Yb2H16S3O20 datasheet
ML-estimated fundamental gap (typ.): 4.47 electron volts
Take the ML-estimated formation enthalpy of SmHg to be -0.62 eV/atom.
By comparison, the ML-estimated C11 of InAl2Sb3 is 87 GPa.
Does anyone have the ML-estimated linear expansion coefficient of Co2.7Ir0.3O4 (Fd-3m) handy?
It's 10.1 ×10⁻⁶ K⁻¹.